Surrogate-model predictions

{"formula": "La(111) on Nb2O5(111) (B-type pentoxide structure)", "xc": "ML-estimated r²SCAN+rVV10", "remark": "this method failed a lab check: a work of adhesion's change between two substrates", "work of separation [J/m²]": 2.6}
{"formula": "Be(0001) in contact with WB(110) (α-MoB structure)", "xc": "ML-estimated r²SCAN+rVV10", "remark": "this method has passed no lab check, and failed one on pairs that react", "work of separation [J/m²]": 3.2}
{"formula": "HgIn(101̄4)/SiC(110) (F4̄3m) junction", "xc": "ML-estimated r²SCAN+rVV10", "remark": "this method failed a lab check: work of separation", "work of separation [J/m²]": 1.7}
{"formula": "Ti₃SiC₂(0001)/NdN(100) junction", "xc": "ML-estimated r²SCAN+rVV10", "remark": "this method failed a lab check: work of separation", "work of separation [J/m²]": 2.5}